Estimates, from a fitted model

For each compound: ML-estimated fundamental gap [eV]; ML-estimated rigidity [gigapascals]; ML-estimated melting point [kelvins]; ML-estimated Debye temperature [K]
Mg0.4Zn1.6Si: 0.71 48.1 1018 419
ZnEu2Si2S6O: 2.6 25.6 1404 290
Ga4HgAs4Se0.3S0.7: 1.1 36.1 1236 274
CrBr2.85Cl0.15: 1.6 12.4 822 178
MgZnS2: 4.2 25.1 1683 349
Cs3SbSe4: 2.2 5.3 915 112
KGaTe2: 1.6 11.9 1040 164
Ni0.6298Cu0.0402Se2: 0.56 29.3 869 257
Eu4Ti(SO)4: 1.2 43.4 1832 313
SnAs2Br8O3: 2.5 6.5 432 134
R-3m TlLaS2: 2.5 21.3 1511 196
EuNbS4: 1.5 24.9 1428 253
Si0.92Al0.08O1.972H0.016: 8.0 47.3 1525 631
Cs0.8Rb0.2InSe2: 2.6 9.4 1080 140
KHSe4: 2.1 7.3 513 157
K2Hg3Se4: 1.9 11.3 942 137
ZnFeGeN3: 1.9 71 1518 504
Sn0.1Cu2Ge0.9Se3: 0.9 23.7 957 248
CsCu0.9Au0.1Br3: 1.4 7.1 741 125
Cmcm In0.49Ga0.51I: 2.1 9.1 554 128
Aea2 Gd4GaBiS9: 2.2 30.2 1525 258
Ga0.06In0.94As: 0.46 29.1 1143 246
LaKSb2Se7: 1.4 13.6 939 172
Al6Ca7Cl34Na2: 6.9 9.0 697 231
Rb3CoC6N6: 5.1 10.6 663 224
ZnW0.36Mo0.64O4: 3.5 34.8 1368 348
AgBa2AlSe4: 2.4 20.3 1425 202
P2_1/c K2Ce(AsO4)2: 2.6 23.7 1189 321
ScCrMoO6: 1.9 71 1852 533
P-1 Ca4HfP4: 1.2 34.4 1832 351
SnAs2O3S3: 2.7 12.8 696 222
Sn0.48Ca0.52S: 1.6 27.5 1352 286